Surrogate-model predictions

Task: estimate the surrogate r2SCAN+rVV10 result for the orthorhombic PdSe₂ (001)/tetragonal SrHBr (001) interface.
Answer: ideal work of separation 0.41 J/m^2

Task: estimate the surrogate r2SCAN+rVV10 result for the tetragonal Cu₂ZnSiTe₄ (001)/tetragonal MgSiAs₂ (001) interface.
Answer: ideal work of separation 0.79 J/m^2

Task: estimate the surrogate r2SCAN+rVV10 result for P6/mmm NbAu2(10-11) on Fd-3m Mg2GeO4(110) (remark: this method failed a lab check: work of separation).
Answer: ideal work of separation 2.01 J/m^2

Q: What does surrogate r2SCAN+rVV10 give for the hexagonal Zr (101̄1)/trigonal Sb₂Te (0001) interface?
A: The ideal work of separation is 2.46 J/m^2.